Estimated by a model fitted to DFT

Fm-3m Ag(100) on Pnma BiCuS2(001) was studied in ML-predicted r2SCAN+rVV10 (remark: this method failed a lab check: work of separation), where its work of separation equals 0.95 J/m^2.